Estimates from a network trained on simulations

ZnSe2O5 [C2], Se and Zn on each other's sites, charge: 0 by ML-DFT (r2SCAN) → ΔE for site exchange of a nearby atom pair 2.69 eV
CaCu4O3 [P-1], Cu and Ca on each other's sites, charge: 0 by ML-DFT (r2SCAN) → ΔE for site exchange of a nearby atom pair 1.45 eV
TlSc2K2Cs3F12 [Fm-3m], Tl–Sc exchange defect, charge: 0 by ML-DFT (r2SCAN) → ΔE for site exchange of a nearby atom pair 1.36 eV
NbSr6O8 [Fm-3m], Sr–Nb exchange defect, charge: 0 by ML-DFT (r2SCAN) → ΔE for site exchange of a nearby atom pair 2.60 eV